Estimated by a model fitted to DFT

ML-HSE06 gives the first-neighbour pair formed by one W atom in place of a host Hf atom and Lu at a site normally held by Hf in polar orthorhombic HfO2 (remark: shallow levels aren't counted) a transition level below conduction band (-5/-7) of 0.18 eV.

ML-HSE06 predicts that F on O's site next to W on Zn's site in crystalline InGaZnO4, with Ga and Zn ordered in rows (remark: shallow levels aren't counted) has a ε(+5/+4) measured down from the conduction band edge of 1.71 eV.

ML-estimated HSE06 predicts that a complex of S at an O site and a V_Ge vacancy in hexagonal GeO2 (remark: shallow levels aren't counted) has a transition level below conduction band (0/-2) of 1.19 eV.